ML-DFT-r2SCAN predicts that the In impurity in Au at T = 400 K has a free energy of segregation to grain boundaries of -0.28 eV.
ML-DFT-r2SCAN gives the Bi impurity in Ti at T = 400 K a free energy of segregation to grain boundaries of -0.40 eV.
ML-DFT-r2SCAN predicts that the Bi impurity in Rh at T = 900 K has a free energy of segregation to grain boundaries of -0.91 eV.
ML-DFT-r2SCAN gives Y in Rh at 750 K a free energy of segregation to grain boundaries of -1.18 eV.
ML-DFT-r2SCAN predicts that Ga in Ti at 900 K has a free energy of segregation to grain boundaries of -0.26 eV.
ML-DFT-r2SCAN gives La in an hcp Co matrix (T = 600 K) a free energy of segregation to grain boundaries of -1.81 eV.
ML-DFT-r2SCAN gives the V impurity in Mo at T = 600 K a free energy of segregation to grain boundaries of -0.02 eV.
ML-DFT-r2SCAN predicts that Ga in Pd at 900 K has a free energy of segregation to grain boundaries of -0.25 eV.